Machine-learning estimates

| crystal | space group | theory | result |
|---|---|---|---|
| CuIrGa2 | P4/mmm | ML-r2SCAN meta-GGA | size of the spin polarisation at Fermi level 4.0 % |
| Co₃HfB₂ | R3̄m | ML-r2SCAN meta-GGA | width of hyperbolic range 0.000 eV |
| Rh₇Sc₄P₆ | Im3̄m | ML-r2SCAN meta-GGA | rms Fermi velocity 2.90 ×10⁵ m/s |
| Ca₂MgNi₃Ge₄Rh₄ | P3̄m1 | ML-r2SCAN meta-GGA | states at Fermi level 0.458 per eV per atom |